Machine-learning estimates, not calculations

ML-estimated r2SCAN+rVV10 gives Cu(001) on a SrMoO₄(112) (scheelite structure) substrate (remark: this method failed a lab check: a work of adhesion's change between two substrates) a work of separation of 0.8 J m⁻².

ML-estimated r2SCAN+rVV10 gives BN(110) (F4̄3m) with a TiB₂(101̄2) (P6/mmm) overlayer (remark: this method failed a lab check: work of separation) a work of separation of 1.8 J m⁻².

ML-estimated r2SCAN+rVV10 gives Pnma IrGe(001) on P21/c MoO2(10-1) a work of separation of 1.1 J m⁻².

ML-estimated r2SCAN+rVV10 gives CuScO₂(112̄2) (P6₃/mmc) with an AlInN₂(100) (Pmc2₁) [wurtzite (11-20)] overlayer a work of separation of 2.8 J m⁻².

ML-estimated r2SCAN+rVV10 predicts that Nb₃Ge(100) (Pm3̄n) with an Ir₃Si(001) (I4/mcm) overlayer has a work of separation of 5.5 J m⁻².

ML-estimated r2SCAN+rVV10 predicts that BaF₂(111) (Fm3̄m) with a Cr₃C(010) (Pnma) overlayer (remark: this method failed a lab check: work of separation) has a work of separation of 1.1 J m⁻².

ML-estimated r2SCAN+rVV10 gives V(110) on NbB(010) (CrB structure) (remark: this method has passed no lab check, and failed one on pairs that react) a work of separation of 4.7 J m⁻².

ML-estimated r2SCAN+rVV10 predicts that InTe(110) (Fm3̄m) with a Ta₂Ni(211) (I4/mcm) overlayer has a work of separation of 2.3 J m⁻².

ML-estimated r2SCAN+rVV10 predicts that Pt₅Se₄(001) (P2₁/c) with a PrCd(100) (Pm3̄m) overlayer has a work of separation of 3 J m⁻².

ML-estimated r2SCAN+rVV10 predicts that WSi₂(001) (I4/mmm) with an Y₂C(101̄4) (R3̄m) overlayer has a work of separation of 3.2 J m⁻².

ML-estimated r2SCAN+rVV10 gives Cu₃Au(111) on a Ga₂O₃(100) (β-gallia structure) substrate (remark: this method failed a lab check: a work of adhesion's change between two substrates) a work of separation of 0.7 J m⁻².

ML-estimated r2SCAN+rVV10 predicts that R-3m B13C2(0001) on P63/mmc Tc(0001) has a work of separation of 5.3 J m⁻².

ML-estimated r2SCAN+rVV10 predicts that Ag(110) (Fm3̄m) with a ThNi₂(101̄0) (P6/mmm) overlayer has a work of separation of 3.2 J m⁻².

ML-estimated r2SCAN+rVV10 predicts that Nb₅N₆(101̄0) (P6₃/mcm) with a LuRh₂(100) (Fd3̄m) overlayer has a work of separation of 4.2 J m⁻².

ML-estimated r2SCAN+rVV10 gives Ti₅Si₃(0001) (P6₃/mcm) with a V₂GaC(0001) (P6₃/mmc) overlayer a work of separation of 4.9 J m⁻².

ML-estimated r2SCAN+rVV10 gives P63/mmc MnAs(10-11) on P63/mmc Cr2AlC(0001) a work of separation of 3.6 J m⁻².

ML-estimated r2SCAN+rVV10 predicts that Cmcm Pd3S(001) on P6/mmm MgB2(10-11) has a work of separation of 2.6 J m⁻².

ML-estimated r2SCAN+rVV10 predicts that Mo(110) on MgF2(101) (rutile structure) (remark: this method failed a lab check: a work of adhesion's change between two substrates) has a work of separation of 0.9 J m⁻².

ML-estimated r2SCAN+rVV10 predicts that ZrW₂(110) (Fd3̄m) with a LaRu₂(110) (Fd3̄m) overlayer has a work of separation of 5.6 J m⁻².

ML-estimated r2SCAN+rVV10 predicts that ZnSe(110) (F4̄3m) with a MnF₂(110) (P4₂/mnm) overlayer has a work of separation of 0.3 J m⁻².

ML-estimated r2SCAN+rVV10 gives P(010) (Cmce) with a BN(0001) (P6₃/mmc) overlayer a work of separation of 0.3 J m⁻².

ML-estimated r2SCAN+rVV10 predicts that Mg₃Sb₂(011̄1) (P3̄m1) with a SrMg₂Sb₂(0001) (P3̄m1) overlayer has a work of separation of 0.6 J m⁻².

ML-estimated r2SCAN+rVV10 gives Cmcm ZrSi(010) on P42/n Nb3Si(100) a work of separation of 3.5 J m⁻².

ML-estimated r2SCAN+rVV10 gives AlF₃(112̄0) (R3̄c) with a Si₂CN₄(100) (Aea2) overlayer a work of separation of 1.3 J m⁻².

ML-estimated r2SCAN+rVV10 predicts that HfC(100) (Fm3̄m) with a HfSi₂(010) (Cmcm) overlayer has a work of separation of 2.4 J m⁻².

ML-estimated r2SCAN+rVV10 gives Pnma SrNbO3(010) on Pnma ZrGe(110) a work of separation of 1.8 J m⁻².

ML-estimated r2SCAN+rVV10 predicts that HfO₂(001) (P4₂/nmc) with a Nb₂Se₃(101̄) (P2₁/m) overlayer (remark: this method failed a lab check: work of separation) has a work of separation of 0.4 J m⁻².

ML-estimated r2SCAN+rVV10 predicts that BaZnOS(110) (Cmcm) with a Sn(110) (I4₁/amd) overlayer (remark: this method failed a lab check: work of separation) has a work of separation of 1 J m⁻².

ML-estimated r2SCAN+rVV10 predicts that Pm-3m SrMg(110) on Pnma TiSi(110) has a work of separation of 1.8 J m⁻².

ML-estimated r2SCAN+rVV10 gives BaAg₂(011) (Imma) with a Cr₂AlC(0001) (P6₃/mmc) overlayer a work of separation of 2.1 J m⁻².

ML-estimated r2SCAN+rVV10 gives LaB₆(111) (Pm3̄m) with a LaGa₂(0001) (P6/mmm) overlayer a work of separation of 1.7 J m⁻².

ML-estimated r2SCAN+rVV10 predicts that LaTaO₄(001) (P2₁/c) with a SiC₂N₄(110) (Pn3̄m) overlayer has a work of separation of 0.8 J m⁻².